Learned estimates of DFT results (not simulated directly):

- Cu2Al2SeS3 (Cmcm), La on Cu's site: ML-HSE06 (remark: further charges may be stable) (+1/0) CTL above the VBM 1.9 eV